Sr₃YB₉O₁₈ [No. 176]
functional: ML-DFT-HSE06
electronic permittivity: 2.64

MgCdSe₂ [No. 8]
functional: ML-DFT-HSE06
electronic permittivity: 5.01

FrLa₂AgS₄ [No. 182]
functional: ML-r2SCAN and r2SCAN+rVV10
electronic permittivity: 5.45

Ga₂TiSe₅ [No. 62]
functional: ML-DFT-r2SCAN
electronic permittivity by r2SCAN: 8.9

RbMnGaF₆ [No. 149]
functional: ML-DFT-HSE06
electronic permittivity: 1.93

Cs2KAlSb2 [I-4m2]
functional: ML-DFT-r2SCAN
electronic permittivity by r2SCAN: 6.81

Ga9Sb7Se9 [Fmm2]
functional: ML-r2SCAN and r2SCAN+rVV10
electronic permittivity: 9.3

Li6SeS5 [P-1]
functional: ML-DFT-r2SCAN
electronic permittivity by r2SCAN: 4.90